1. hexagonal iron platinum carbide Fe6Pt3C (space group #193): ML-r2SCAN, quasi-harmonic to first order average linear CTE at 300 K (r2SCAN) 11.0 ppm/°C
2. hexagonal magnesium zinc nitride Mg8ZnN6(10-10) slab (space group #193), from the bulk band edges: ML-hybrid DFT (HSE06) IP 4.64 eV
3. Pd2CuSn (space group P4/mmm), neutral Sn vacancy, Sn-rich: ML-DFT (r2SCAN) ΔE_f 1.34 eV
4. ZnCuO2 (space group Pna21), neutral O vacancy, O-rich: ML-DFT (r2SCAN) ΔE_f 2.95 eV